# Predictions of a model fitted to DFT for materials that may not exist

According to ML-DFT-HSE06, glassy S-Ge-Ga-Se (32 at.% Ge, 8 at.% Ga and 5 at.% Se, balance S) (remark: a learned potential made the glass) has an estimated gap without tail states of 2.6 eV. According to ML-DFT-HSE06, glassy Si30.1Ta4.9O50N14.9 (remark: a learned potential made the glass) has an estimated gap with tail states of 3.6 eV.